Neural-network predictions for real and hypothetical materials (not first-principles results).

Compound; Symmetry; Theory; Work function [eV]
Ni4PdSe8(1 0 0) slab; C2/m; ML-r2SCAN+D4; 5.36
CaMnBi2(0 0 1) slab; P4/nmm; ML-r2SCAN+rVV10; 4.56